Approximate values: calculated results with some random noise added.

[approximate r2SCAN meta-GGA] The segregation energy from bulk GaAs for carbon occupying the arsenic site at the boundary between the Al₀.₅Ga₀.₅As layer and the underlying GaAs(001) (0.78 x 10^14 cm^-2) is about -0.2 eV.
For Bi substituting for As or P at the In₀.₅Ga₀.₅As/InP(001) interface (0.72 x 10^14 cm^-2), the segregation energy from bulk In₀.₅Ga₀.₅As at the approximate r2SCAN meta-GGA level of theory is 0.08 eV.
The approximate r2SCAN meta-GGA data give the segregation energy from bulk GaSb for an interstitial hydrogen atom at the interface of InAs grown on (001)-oriented GaSb (1.33 x 10^14 cm^-2) as about -0.1 eV.
In this work, the segregation energy from bulk In₀.₂₅Ga₀.₇₅As for Sb in place of As at the interface of In0.25Ga0.75As on GaAs(001) (1.56×10¹⁴ per cm²) at the approximate HSE06 hybrid DFT level is -0.02 eV.
As for Be substituting for Al or In at the In₀.₅Al₀.₅As/InP(001) interface (0.72 x 10^14 cm^-2), the segregation energy from bulk InP with approximate r2SCAN meta-GGA comes out at -0.12 eV.
The approximate HSE06 hybrid DFT value of the E(impurity at interface) − E(impurity in bulk Ge) for Al in place of Ge at the interface of GaAs on Ge(110) (1.46×10¹⁴ per cm²) is -0.26 eV.
In the approximate HSE06 hybrid DFT description of nitrogen occupying the antimony site at the boundary between the InAs layer and the underlying GaSb(001) (1.33 x 10^14 cm^-2), the segregation energy from bulk GaSb is about -0.3 eV.
Property: E(impurity at interface) − E(impurity in bulk Ge); system: the GaAs/Ge(110) heterojunction with Cu incorporated interstitially at the interface (1.46 x 10^14 cm^-2) (remark: another sort of site lies lower); approximate r2SCAN meta-GGA value: about -0.06 eV.
For interstitial Cl at the Ge/Si(001) interface (1.69 x 10^14 cm^-2) (remark: another sort of site lies lower), the E(impurity at interface) − E(impurity in bulk Si) at the approximate r2SCAN meta-GGA level of theory is -0.06 eV.
For Be in place of Al or Ga at the interface of Al0.25Ga0.75As on GaAs(001) (1.56×10¹⁴ per cm²), the segregation energy from bulk Al₀.₂₅Ga₀.₇₅As expected from approximate r2SCAN meta-GGA is about -0.07 eV.
The segregation energy from bulk GaAs for C in place of As at the interface of In0.25Ga0.75As on GaAs(001) (1.56×10¹⁴ per cm²), according to approximate r2SCAN meta-GGA, is about -0.03 eV.
In approximate r2SCAN meta-GGA, the E(impurity at interface) − E(impurity in bulk Si) associated with Sb in place of Si at the interface of GaP on Si(001) (1.69×10¹⁴ per cm²) is 0.0 eV.
The approximate HSE06 hybrid DFT result for the E(impurity at interface) − E(impurity in bulk Si) of the GaP/Si(001) heterojunction with Be replacing an interfacial Si atom (1.69 x 10^14 cm^-2) is about -1.12 eV.
When Cl as an interstitial at the interface of Si0.5Ge0.5 on Si(001) (1.69×10¹⁴ per cm²) (remark: the alloy is an ordered stand-in) is treated with approximate HSE06 hybrid DFT, the segregation energy from bulk Si₀.₅Ge₀.₅ is about -0.04 eV.
In the case of an interstitial copper atom at the interface of In₀.₅Ga₀.₅As grown on (001)-oriented InP (0.72 x 10^14 cm^-2), the segregation energy from bulk InP from approximate r2SCAN meta-GGA is about -0.1 eV.
According to approximate r2SCAN meta-GGA, the segregation energy from bulk GaAs for the GaAs/Ge(001) heterojunction with O incorporated interstitially at the interface (1.55 x 10^14 cm^-2) (remark: a nearly equal site gives another shift) equals about -0.5 eV.
